Neural-network predictions for known or invented materials

Formula; Symmetry; Functional; Lowest plasma frequency ω_p [eV]
TiGa₉; C2/m; ML-DFT-r2SCAN; 4.00
CaCu₄Rh₂; I4/mmm; ML-DFT-r2SCAN; 4.12
SrNiPdSb₂; I4̄m2; ML-DFT-r2SCAN; 4.37
ThCu3; P63/mmc; ML-DFT-r2SCAN; 3.22
Ca₂GaSr; Pmma; ML-DFT-r2SCAN; 2.20
Ni₄Cu₃Zn₂; R3̄m; ML-DFT-r2SCAN; 4.87
Ca₃Y₅; P4/mmm; ML-DFT-r2SCAN; 0.78
CaY6Mg2N3; P63/mmc; ML-DFT-r2SCAN; 1.08
Fe₇Ga₂; P3̄1m; ML-DFT-r2SCAN; 5.37
Mg₂Ga₅Cu₄Au₂; C2/m; ML-DFT-r2SCAN; 5.26
Sc3Pt2Te; P63/mmc; ML-DFT-r2SCAN; 1.87
ordered PtGa₀.₂Al₀.₈; P4/mmm; ML-DFT-r2SCAN; 6.15
Ti₉NbAu₈C₁₀; P4̄2m; ML-DFT-r2SCAN; 2.08
YMn₆Ga₆; P6/mmm; ML-DFT-r2SCAN; 2.19
Sr₂Ir₄InSb₃; P4̄m2; ML-DFT-r2SCAN; 2.57
Sc₃CuC₃; Pmma; ML-r2SCAN+rVV10; 1.80